Neural-network predictions for materials that may not exist (not simulated directly)

Formula & Space group & Case & Functional & Remark & Result \\
\hline
Si0.69La0.25Ti0.06O1.14N0.49 glass & - & - & ML-DFT-r2SCAN & a learned potential made the glass & estimated Eg including tail states 2.6 eV \\
VIr on c-BN(110) & - & - & ML-r²SCAN with HSE06 band edges & this method failed a lab check & n-type Schottky barrier height 3.2 eV \\
Be4MoO7 & F-43m & O vacancy, in the growth that favours it most & ML-r²SCAN with HSE06 band edges & further charges may be stable & formation energy with the Fermi level at midgap 0.3 eV \\
BaKO6ScW & P4_2/mmc & (221) surface plane & ML-r²SCAN+D4 & - & ionization potential (IP) 5.4 eV \\
CaGe2Pd2 & I4/mmm & (001) surface plane & ML-DFT-r2SCAN & - & electron work function 2.5 eV \\
Ru4Ga5P & Pna21 & (010) surface & ML-DFT-PBEsol & - & electron work function 4.7 eV \\
CInV3 & Cmcm & - & ML-DFT-r2SCAN & - & unscreened plasma frequency ωp from the r²SCAN functional 1.9 eV \\
Y0.5Bi0.5Al0.25In0.75O3/KNbO3, pseudomorphic on KTaO3(001) & - & - & an ML model of a dielectric-dependent hybrid + spin-orbit coupling & this method failed a lab check & ΔEc (KNbO3 relative to Y0.5Bi0.5Al0.25In0.75O3) -1.9 eV \\
CN4Ti2 & Immm & - & ML-r²SCAN+rVV10 & - & conduction-band effective mass 0.9 m_e \\
R-3m CaCN2(01-12) grown on Fd-3m La2Zr2O7(110) & - & - & ML-r²SCAN+rVV10 with HSE06 band edges & - & ΔEv (CaCN2 relative to La2Zr2O7) 1.5 eV \\
crystalline MoWC2 gate on a-SiO2 & - & - & ML-DFT-r2SCAN & a learned potential made the glass & W_sep (unrelaxed) 0.6 J m-2 \\
Mg2SeS & P-4m2 & F on Se's site & ML-DFT-HSE06 & further charges may be stable & (+/0) donor level above the valence band 3.2 eV \\
BaSe & Fm-3m & As on Se's site, in the growth that favours it most & ML-r²SCAN+rVV10 with HSE06 band edges & further charges may be stable & formation energy with the Fermi level at midgap 0.9 eV \\
Sr-terminated orthorhombic perovskite-type SrZrO3(010)/Be(0001) interface & - & - & ML-r²SCAN+rVV10 & this method failed a lab check & interfacial work of separation 1.0 J m-2 \\
Ta3AuC2 & P-3m1 & - & ML-DFT-r2SCAN & - & bulk modulus 248 GPa \\
AgBO4Si & Fm-3m & - & ML-DFT-HSE06 & - & electronic contribution to the dielectric constant 3.0 \\
HfO2-SiO2-Ta2O5-Bi2O3 glass (molar ratio 56.6:27.7:11:4.6) & - & - & ML-r²SCAN+rVV10 & a learned potential made the glass & mass density 7.2 g/cc \\
PbGeO4 & P2/c & (010) surface & ML-DFT-r2SCAN & - & surface energy σ 1.0 J m-2 \\
Si3Sn & Pna2_1 & (201) surface plane & ML-DFT-r2SCAN & - & surface energy σ 1.1 J m-2 \\
film of P-6m2 WC(10-11) on Fd-3m C(111) & - & - & ML-r²SCAN+rVV10 with HSE06 band edges & this method failed a lab check & n-type Schottky barrier height 4.3 eV \\
C3Np6Sr6V2 & P2/m & - & ML-DFT-HSE06 & - & estimated band gap 0.0 eV \\
amorphous Ca34La34Si32 oxide & - & - & ML-r²SCAN+rVV10 & a learned potential made the glass & mass density 4.3 g/cc \\
Y & P6/mmm & dilute Au solute & ML-DFT-r2SCAN & - & E_sol relative to the pure solute element -1.2 eV \\
Cu2MgSiTe4 & P2_1 & - & ML-DFT-r2SCAN & - & isotope-pure κph at T = 300 K, averaged over directions (BTE, r2SCAN) 4 W m-1 K-1 \\